Machine-learning estimates, not calculations

Calculations on a Mo dopant on a Ga site paired with a S dopant on an O site in beta-gallium oxide (C2/m) with surrogate HSE yield a binding energy (positive if they attract) (Mo_Ga(+2) + S_O(+4) → Mo_Ga–S_O(+6)) of -1.97 eV. Calculations on a Mn dopant on a Ga site paired with a W dopant on a Ga site in gallium nitride with estimated HSE yield a binding energy (positive if they attract) (Mn_Ga(-1) + W_Ga(+2) → Mn_Ga–W_Ga(+1)) of 1.27 eV. With estimated HSE, we obtain for N on O's site next to S on O's site in HfO2 (Pca21) a binding energy (positive if they attract) (N_O(-1) + S_O(0) → N_O–S_O(-1)) of 0.09 eV. With ML-HSE, we obtain for a Cd dopant on an Al site paired with interstitial O in aluminum nitride a binding energy (positive if they attract) (Cd_Al(-1) + O_i(-2) → Cd_Al–O_i(-3)) of -0.75 eV. Calculations on a Mg dopant on a Si site paired with a Si vacancy defect in quartz (silica) (P3221) with ML-HSE yield a binding energy (positive if they attract) (Fermi level at the valence band's top) of 3.46 eV. With estimated HSE, we obtain for C on O's site next to Li on Hf's site in HfZrO4 (Pc) (an ordered alloy) a binding energy (positive if they attract) (C_O(+2) + Li_Hf(-3) → C_O–Li_Hf(-1)) of 2.34 eV. With estimated HSE, we obtain for an Al dopant on an In site paired with In on the P site in indium phosphide a binding energy (positive if they attract) (Al_In(0) + In_P(0) → Al_In–In_P(0)) of 0.36 eV. With estimated HSE, we obtain for a vacancy of Si next to interstitial Na in 4H-SiC (P63mc) a binding energy (positive if they attract) (v_Si(-3) + Na_i(+1) → v_Si–Na_i(-2)) of 3.33 eV. With ML-HSE, we obtain for La on Zr's site next to Sn on Zr's site in monoclinic ZrO2 (P21/c) a binding energy (positive if they attract) (between neutral defects) of 0.43 eV. With ML-predicted HSE, we obtain for substitutional Pd paired with substitutional Te in silicon a binding energy (positive if they attract) (Pd_Si(-1) + Te_Si(+1) → Pd_Si–Te_Si(0)) of 1.5 eV. Calculations on a S dopant on an O site paired with a Ti vacancy defect in anatase (titanium dioxide) with estimated HSE yield a binding energy (positive if they attract) (S_O(+2) + v_Ti(-4) → S_O–v_Ti(-2)) of 2.42 eV. With ML-HSE, we obtain for a Lu dopant on an Al site paired with a Lu dopant on an Al site in theta-alumina (C2/m) a binding energy (positive if they attract) (Lu_Al(+1) + Lu_Al(+1) → Lu_Al–Lu_Al(+2)) of -0.09 eV. With surrogate HSE, we obtain for a La dopant on a B site paired with interstitial H in hexagonal boron nitride a binding energy (positive if they attract) (La_B(0) + H_i(+1) → La_B–H_i(+1)) of 2.18 eV. Calculations on a S dopant on an As site paired with interstitial Li in gallium arsenide with ML-predicted HSE yield a binding energy (positive if they attract) (S_As(+1) + Li_i(+1) → S_As–Li_i(+2)) of -0.44 eV. Calculations on a Te dopant on an O site paired with interstitial C in cubic indium oxide with surrogate HSE yield a binding energy (positive if they attract) (Fermi level at the host's own trapped hole's level) of -4.16 eV. With estimated HSE, we obtain for substitutional Se paired with the C self-interstitial in diamond (carbon) a binding energy (positive if they attract) (Fermi level at the valence band's top) of 0.04 eV.